formula  space group  case  theory  remark  result
Lu₂Mo₄Bi₃C₃ (lutetium molybdenum bismuth carbide)  Cmcm  (010) slab  ML-r2SCAN  -  work function φ 3.96 eV
Li-Sr-In compound LiSr₃In  Cmcm  -  ML-r2SCAN  -  intrinsic resistivity at 300 K 56 micro-ohm cm
AgCd₂AlO₄ (silver cadmium aluminum oxide)  I4̄2m  (102) slab  ML-r2SCAN  -  valence band maximum below the vacuum level 5.68 eV
PtAu2  R-3m  -  ML-r2SCAN  -  G 31.6 GPa
Li₂O(111)/AgInSe₂(101) heterojunction  -  -  ML-r2SCAN+rVV10 with HSE06 band edges  -  valence band offset ΔEv (positive if lower in AgInSe₂) -0.82 eV
ZrO₂ (zirconium oxide)  P3₁21  substitutional Nb on the Zr site (NbZr), growth conditions most conducive to defect formation  ML-r2SCAN with HSE06 band edges  further charges may be stable  defect formation energy at mid-gap -0.03 eV
Pb(111) in contact with BiOCl(001) (matlockite type)  -  -  ML-r2SCAN+rVV10  this method failed a lab check  ideal work of separation 0.28 J m-2
ordered ZrCrGe₀.₅Si₀.₅  Pmn2₁  -  ML-r2SCAN  -  estimated E_gap 0.00 eV
Cd0.9375Mg0.0625S0.5Se0.5/Hg0.25Mg0.75S0.625Te0.375 on MgSe0.8125Te0.1875(001)  -  -  ML-HSE06 + SOC  this method failed a lab check  conduction band offset ΔEc (positive if lower in Cd₀.₉₃₇₅Mg₀.₀₆₂₅S₀.₅Se₀.₅) 0.44 eV
BiCrGeO₅  P2₁/c  -  ML-r2SCAN+U  -  B0 121 GPa
Sr₄BiIr₃O₁₂ (strontium bismuth iridium oxide)  C2/m  -  ML-r2SCAN  -  estimated E_gap 0.03 eV
Cd(0001)–single-layer ZrNCl interface  -  -  ML-r2SCAN+rVV10 with HSE06 band edges  this method failed a lab check  n-SBH 0.12 eV
CdSO₃(H₂O) bilayer  -  -  ML-r2SCAN+rVV10  this method failed a lab check  W_sep 0.349 J m-2
Sr2TeO5  Cmcm  -  ML-r2SCAN  -  average lattice thermal conductivity κL at 300 K without isotope scattering (Boltzmann transport equation, r2SCAN) 2.68 W m⁻¹ K⁻¹
SiSn (3.125% Sn)/SiGe (43.75% Ge) heterojunction grown on Si₀.₅₉₃₇₅Ge₀.₄₀₆₂₅(001)  -  -  ML-HSE06 + SOC  this method failed a lab check  valence band offset ΔEv (positive if lower in Si₀.₅₆₂₅Ge₀.₄₃₇₅) -0.21 eV
Ca6Ga14Ni3Au6  I4/mmm  -  ML-r2SCAN  -  B0 82 GPa